Read every value below as a machine-learned estimate of what the stated method would give, not as a calculation or measurement. Some random noise has been added.

The entry for the P-on-Ge substitution at the TaSi2/Ge(110) interface (remark: an idealized interface) records the surrogate r2SCAN solute segregation energy (energy with the dopant at its preferred interface site less that with it in the semiconductor) as -1.9 eV.
Applied to one Fe atom in place of a host In atom and Cl substituting for P side by side in InP (F-43m), surrogate HSE06 gives the binding energy (drop in energy from two distant neutral defects to one neutral pair) as 0.1 eV.
Surrogate HSE06 predicts the total cluster binding energy for a vacant site bordered by two Al and one P in substitutional positions in Ge (Fd-3m) (remark: all defects neutral) to be 2.2 eV.
The segregation energy (best interface site versus semiconductor bulk, negative values favour pile-up) that surrogate r2SCAN assigns to an interface between Eu (bcc) and Si(001) containing the Zr interstitial (remark: an idealized interface) is about -3.6 eV.
Q: What is the surrogate r2SCAN best-site segregation energy for Mg occupying one Si site at the amorphous Zr0.7La0.3O1.85/Si(001) interface (remark: an idealized interface; a learned potential made the glass)? A: -1.56 eV.
The incremental interstitial binding energy for the defect in germanium made by adding a single Fe interstitial to a dopant-vacancy complex of composition NV (remark: all defects neutral), according to surrogate HSE06, is 3.66 eV.
At the surrogate r2SCAN level, the energy of segregation (dopant at the optimal interface site minus dopant in the semiconductor) for interstitial Al at the Si(001) face beneath a layer of amorphous Hf0.5Zr0.5O1.45N0.36 (remark: an idealized interface; a learned potential made the glass) is -3.8 eV.
Note that the surrogate r2SCAN segregation energy (minimum dopant energy over interface sites minus its energy within the semiconductor) for a substitutional In atom where amorphous Ti0.8Si0.2O2 meets SiGe(001) (remark: an idealized interface; a learned potential made the glass) is -0.4 eV.
The short answer is that the surrogate HSE06 binding energy (drop in energy from two distant neutral defects to one neutral pair) for an interstitial Al atom and Pd at an interstitial site in adjacent positions in the SiGe (F-43m) lattice is 0.61 eV.
